{"compound": "SrBr2", "space_group": "Pbca", "method": "ML-r²SCAN", "average elastic wave velocity vm [km/s]": 1.98}